Estimated by a model fitted to DFT

- ferroelectric orthorhombic HfO2, O vacancy complexed with Mn in an interstitial position: surrogate HSE06 binding energy of the complex (> 0 is attractive) for V_O^2- + Mn_i^2- -> (V_O–Mn_i)^4- 0.92 eV